ML-r2SCAN+U predicts that TaCo3(PO4)6 (space group R3) has a predicted hydrostatic deformation potential of the lowest direct gap (dE/d ln V) of -0.69 eV.

ML-r2SCAN+U gives cubic Mn2Tb2O7 (space group Fd-3m, #227) (remark: 4f levels left out) a predicted hydrostatic deformation potential of the lowest direct gap (dE/d ln V) of -5.48 eV.

ML-DFT (r2SCAN) predicts that orthorhombic Ag2CuSc3La6Se15 (space group Fdd2, #43) has a predicted hydrostatic deformation potential of the lowest direct gap (dE/d ln V) of 0.88 eV.

ML-DFT (r2SCAN) gives Ca2Mg12Ge7 (space group P-3) a predicted hydrostatic deformation potential of the lowest direct gap (dE/d ln V) of -0.39 eV.

ML-r2SCAN+rVV10 gives inverse perovskite Ba3SiO a predicted hydrostatic deformation potential of the lowest direct gap (dE/d ln V) of 1.74 eV.

ML-r2SCAN+U gives monoclinic TmSi2Ge6SbO19 (space group P21/c, #14) (remark: 4f levels left out) a predicted hydrostatic deformation potential of the lowest direct gap (dE/d ln V) of -2.91 eV.

ML-r2SCAN+rVV10 predicts that orthorhombic ordered MgTe0.75S0.25 (space group P222, #16) has a predicted hydrostatic deformation potential of the lowest direct gap (dE/d ln V) of -3.03 eV.

ML-r2SCAN+rVV10 predicts that triclinic C16H24I2N2O4 (space group P-1, #2) has a predicted hydrostatic deformation potential of the lowest direct gap (dE/d ln V) of 0.68 eV.

ML-r2SCAN+U gives rhombohedral Ti3V3SbMoF24 (space group R-3, #148) a predicted hydrostatic deformation potential of the lowest direct gap (dE/d ln V) of 0.06 eV.

ML-DFT (r2SCAN) gives Sr3SeO6 (space group R-3) a predicted hydrostatic deformation potential of the lowest direct gap (dE/d ln V) of -6.72 eV.

ML-r2SCAN+U gives monoclinic Mo3O7 (space group C2/c, #15) a predicted hydrostatic deformation potential of the lowest direct gap (dE/d ln V) of 1.68 eV.

ML-r2SCAN+U+rVV10 gives orthorhombic FeLiI3 (space group Pnma, #62) a predicted hydrostatic deformation potential of the lowest direct gap (dE/d ln V) of 0.90 eV.

ML-DFT (r2SCAN) gives monoclinic PtTa2Ba5SO15 (space group P21/m, #11) a predicted hydrostatic deformation potential of the lowest direct gap (dE/d ln V) of -1.43 eV.

ML-DFT (r2SCAN) predicts that monoclinic LaP2O2N3 (space group P21/c, #14) has a predicted hydrostatic deformation potential of the lowest direct gap (dE/d ln V) of -4.13 eV.

ML-DFT (r2SCAN) gives monoclinic Ti2O5 (space group C2/m, #12) a predicted hydrostatic deformation potential of the lowest direct gap (dE/d ln V) of -0.46 eV.

ML-DFT (r2SCAN) gives monoclinic NbLaBaO5 (space group C2/c, #15) a predicted hydrostatic deformation potential of the lowest direct gap (dE/d ln V) of -0.21 eV.

ML-DFT (r2SCAN) gives monoclinic Zr2O5S (space group C2/m, #12) a predicted hydrostatic deformation potential of the lowest direct gap (dE/d ln V) of -1.29 eV.

ML-r2SCAN+U gives orthorhombic CdNbNO2 (space group Pnma, #62) a predicted hydrostatic deformation potential of the lowest direct gap (dE/d ln V) of -1.22 eV.

ML-DFT (r2SCAN) predicts that AgInGeS4 (space group I-4) has a predicted hydrostatic deformation potential of the lowest direct gap (dE/d ln V) of -1.43 eV.

ML-DFT (r2SCAN) gives orthorhombic NbCa2O4Cl (space group Pbcm, #57) a predicted hydrostatic deformation potential of the lowest direct gap (dE/d ln V) of -0.27 eV.

ML-DFT (r2SCAN) gives rhombohedral LuSeF (space group R-3m, #166) a predicted hydrostatic deformation potential of the lowest direct gap (dE/d ln V) of 1.16 eV.

ML-DFT (r2SCAN) gives Rb4CeThO6 (space group Pmn21) a predicted hydrostatic deformation potential of the lowest direct gap (dE/d ln V) of -0.93 eV.

ML-r2SCAN+U gives tetragonal Mn2Sr3O7 (space group I4/mmm, #139) a predicted hydrostatic deformation potential of the lowest direct gap (dE/d ln V) of -4.64 eV.

ML-DFT (r2SCAN) gives rhombohedral Ag3SbS3 (space group R3c, #161) a predicted hydrostatic deformation potential of the lowest direct gap (dE/d ln V) of 3.21 eV.

ML-DFT (r2SCAN) gives monoclinic Al2Y4C3S3 (space group C2/c, #15) a predicted hydrostatic deformation potential of the lowest direct gap (dE/d ln V) of 1.78 eV.

ML-r2SCAN+U gives Ca2NiCoC4O12 (space group C2) a predicted hydrostatic deformation potential of the lowest direct gap (dE/d ln V) of -0.79 eV.

ML-DFT (r2SCAN) predicts that monoclinic Mg2Ca2As3 (space group C2/m, #12) has a predicted hydrostatic deformation potential of the lowest direct gap (dE/d ln V) of -0.20 eV.

ML-r2SCAN+rVV10 gives monoclinic Tl3FeBa12Se20 (space group Pm, #6) a predicted hydrostatic deformation potential of the lowest direct gap (dE/d ln V) of 0.56 eV.

ML-r2SCAN+rVV10 gives triclinic CsB3Mo3S11 (space group P1, #1) a predicted hydrostatic deformation potential of the lowest direct gap (dE/d ln V) of 0.50 eV.

ML-DFT (r2SCAN) gives Ca2P2O7 (space group C2/m) a predicted hydrostatic deformation potential of the lowest direct gap (dE/d ln V) of -4.94 eV.

ML-DFT (r2SCAN) gives Rb2Ni2CoS4 (space group Fmmm) a predicted hydrostatic deformation potential of the lowest direct gap (dE/d ln V) of 0.28 eV.